Values estimated by a neural network for real and hypothetical materials:

ML-r²SCAN predicts that a Na5O5P(010) slab (#15) has an ionization energy of 3.35 eV.

ML-r²SCAN+rVV10 gives the (010) surface of RbTaB2O6 (Pmn21) an ionization energy of 6.27 eV.

ML-r²SCAN+rVV10 gives a CeRbS2(01-12) slab (#166) an ionization energy of 2.53 eV.

ML-r²SCAN gives a BeMg15S16(111) slab (#217) an ionization energy of 5.92 eV.

ML-r²SCAN gives an InN4SbZn2(102) slab (#121) an ionization energy of 5.35 eV.

ML-r²SCAN gives the (11-23) surface of KSbO3 (R-3) an ionization energy of 5.55 eV.

ML-r²SCAN+rVV10 predicts that a Bi4Rb2S7(010) slab (#14) has an ionization energy of 4.97 eV.

ML-r²SCAN gives a double perovskite InNbO6Sr2(010) slab (#14) an ionization energy of 6.12 eV.

ML-r²SCAN predicts that a Ge2N4Si(211) slab (#227) has an ionization energy of 5.67 eV.

ML-r²SCAN+U predicts that a Fe2MgO4(001) slab (#51) has an ionization energy of 6.06 eV.

ML-r²SCAN+U predicts that a Br2Mn2O(001) slab (#139) has an ionization energy of 6.31 eV.

ML-r²SCAN predicts that the (0001) surface of Si30BC28N (P3) has an ionization energy of 5.12 eV.